Estimates for ideal, clean interfaces

ML-predicted r2SCAN+rVV10 run on tetragonal Sn(100)/cubic MgAl2O4(111) interface (remark: this method failed a lab check: work of separation) finished: W_sep = 1.76 J/m2
ML-predicted r2SCAN+rVV10 run on cubic Fe(110)/trigonal GeO2(10-11) interface (remark: this method failed a lab check: work of separation) finished: W_sep = 2.08 J/m2
ML-predicted r2SCAN+rVV10 run on half-Heusler LiZnP(110)/monoclinic Ga2Se3(010) interface finished: W_sep = 1.15 J/m2
ML-predicted r2SCAN+rVV10 run on Ca(001) deposited on orthorhombic perovskite-structured YAlO3(010) (remark: this method failed a lab check: a work of adhesion's change between two substrates) finished: W_sep = 2.68 J/m2
ML-predicted r2SCAN+rVV10 run on Fm-3m Pd(110) on P63/mmc Co(0001) finished: W_sep = 3.45 J/m2
ML-predicted r2SCAN+rVV10 run on C15 YPt2(111)/hexagonal GaN(10-10) interface (remark: this method failed a lab check: work of separation) finished: W_sep = 2.5 J/m2
ML-predicted r2SCAN+rVV10 run on orthorhombic AlTaO4(010)/cubic InAs(110) interface finished: W_sep = 0.39 J/m2
ML-predicted r2SCAN+rVV10 run on cubic Sc3InN(110)/hexagonal Zn(0001) interface finished: W_sep = 1.86 J/m2
ML-predicted r2SCAN+rVV10 run on Pnna SnWO4(010) on P42/mnm Bi2MgO6(101) finished: W_sep = 2.5 J/m2
ML-predicted r2SCAN+rVV10 run on Pnnm CrB4(101) on Fm-3m Ar(100) (remark: this method failed a lab check: work of separation) finished: W_sep = 0.26 J/m2
ML-predicted r2SCAN+rVV10 run on L12 HfIr3(100)/tetragonal TeO2(100) interface (remark: this method failed a lab check: work of separation) finished: W_sep = 3.07 J/m2
ML-predicted r2SCAN+rVV10 run on Fm-3m Co(100) on Fm-3m HfB12(111) finished: W_sep = 5.41 J/m2
ML-predicted r2SCAN+rVV10 run on P-62m Pd2Si(10-10) on F-43m BeSe(111)A (remark: this method failed a lab check: work of separation) finished: W_sep = 1.21 J/m2
ML-predicted r2SCAN+rVV10 run on P4/nmm LiOH(001) on I-42d SiO2(001) finished: W_sep = 2.11 J/m2
ML-predicted r2SCAN+rVV10 run on orthorhombic YGe3(010)/hexagonal Pt2Si3(0001) interface finished: W_sep = 2.68 J/m2
ML-predicted r2SCAN+rVV10 run on hexagonal C(0001)/zinc-blende AlSb(111)A interface (remark: this method failed a lab check: work of separation) finished: W_sep = 0.28 J/m2
ML-predicted r2SCAN+rVV10 run on I4/mmm HfH2(101) on P42/mnm V8N(100) finished: W_sep = 3.65 J/m2
ML-predicted r2SCAN+rVV10 run on cubic ScPt(110)/anti-Ruddlesden–Popper Ca4Bi2O(001) interface (remark: this method failed a lab check: work of separation) finished: W_sep = 1.33 J/m2
ML-predicted r2SCAN+rVV10 run on Al(001) deposited on orthorhombic perovskite-structured YAlO3(100) (remark: this method failed a lab check: a work of adhesion's change between two substrates) finished: W_sep = 1.36 J/m2
ML-predicted r2SCAN+rVV10 run on Cu(001) deposited on O-ended delafossite-structured PtCoO2(01−11) (remark: this method has passed no lab check, and failed one on pairs that react) finished: W_sep = 2.25 J/m2
ML-predicted r2SCAN+rVV10 run on P63/mmc Ti(0001) on Pbcn W2C(101) finished: W_sep = 5.55 J/m2
ML-predicted r2SCAN+rVV10 run on Ag(111) deposited on CrB-structured TaB(111) (remark: this method has passed no lab check, and failed one on pairs that react) finished: W_sep = 2.52 J/m2
ML-predicted r2SCAN+rVV10 run on cubic CoGa(111)/triclinic Bi4O7(010) interface (remark: this method failed a lab check: work of separation) finished: W_sep = 1.71 J/m2
ML-predicted r2SCAN+rVV10 run on cubic LaSe(100)/PbFCl-type BaHCl(001) interface (remark: this method failed a lab check: work of separation) finished: W_sep = 0.84 J/m2
ML-predicted r2SCAN+rVV10 run on Fd-3m YIr2(110) on Pm-3m ZrIr3(100) finished: W_sep = 4.55 J/m2
ML-predicted r2SCAN+rVV10 run on fcc Ag(111)/chalcopyrite AgAlTe2(110) interface (remark: this method failed a lab check: work of separation) finished: W_sep = 0.93 J/m2
ML-predicted r2SCAN+rVV10 run on cubic PbS(100)/rhombohedral RbYS2(0001) interface finished: W_sep = 0.18 J/m2
ML-predicted r2SCAN+rVV10 run on hexagonal WC(10-11)/rhombohedral PdCoO2(01-15) interface finished: W_sep = 3.53 J/m2
ML-predicted r2SCAN+rVV10 run on cubic ZrIr3(100)/rhombohedral NaYS2(10-14) interface (remark: this method failed a lab check: work of separation) finished: W_sep = 1.95 J/m2
ML-predicted r2SCAN+rVV10 run on tetragonal BaNb4O6(001)/bcc Ta(100) interface finished: W_sep = 2.47 J/m2
ML-predicted r2SCAN+rVV10 run on F-43m ZnTe(111)B on R-3m SnSb2Te4(0001) finished: W_sep = 0.28 J/m2
ML-predicted r2SCAN+rVV10 run on tetragonal MoO2(100)/fcc Ac(111) interface finished: W_sep = 2.73 J/m2